Surrogate-model predictions

4H-SiC, Sn_C-O_C associate by ML-estimated HSE (remark: shallow levels aren't counted) => (2+/0) CTL above the VBM 1.84 eV
monoclinic HfO2, migration of the S interstitial, neutral by ML-predicted HSE => migration barrier 1.79 eV
α-Al2O3 (R-3c), Sr_Al-Si_Al associate by surrogate HSE (remark: shallow levels aren't counted) => (2+/+) CTL above the VBM 0.48 eV